Calculated results with some random noise added

| formula | space group | system | method | remark | E$_{b}$ ((Al$_{Hf}$-S$_{O}$)$^{•••••••}$ from Al$_{Hf}^{•}$ + S$_{O}^{••••••}$, positive = bound) [eV] |
|---|---|---|---|---|---|
| monoclinic HfO2 | P21/c | Al on Hf's site next to S on O's site | approximate hybrid DFT (HSE06) | Al_Hf–S_O(+7) has rearranged away from the named sites; the host may rearrange around Al_Hf–S_O(+7); Al_Hf–S_O(+7) may not be converged; the host may rearrange around Al_Hf(+1); the host may rearrange around S_O(+6); S_O(+6) may not be converged; a level of Al_Hf–S_O may be missing | 3.7 |